Formula	Space group	Method	Mean interband ε2 from 800 to 2500 nm
Ir16Si31	I-43m	ML-r²SCAN	25.1